O9Si3TaTl (space group #188) | ML-r²SCAN | hole mass: 3.21 m_e
Na2S5Si2 (space group #63) | ML-r²SCAN | hole mass: 2.40 m_e
K2Ca3H8 (potassium calcium hydride) (space group #22) | ML-r²SCAN | hole mass: 3.6 m_e
NaAgRe2O8 (sodium silver rhenium oxide) (space group #12) | ML-r²SCAN+rVV10 | hole mass: 7.0 m_e
F3KMoO2 (space group #74) | ML-r²SCAN | hole mass: 4.4 m_e
C16H18O8Ca (space group #5) | ML-r²SCAN+rVV10 | hole mass: 8.7 m_e
La14MoO24 (space group P1) | an ML model of a calculation of effective masses (r²SCAN on HSE06's structure, without spin-orbit coupling) | mean hole mass: 9.7 mₑ
NaNdBr4 (sodium neodymium bromide) (space group #197) | ML-r²SCAN+rVV10 | hole mass: 2.75 m_e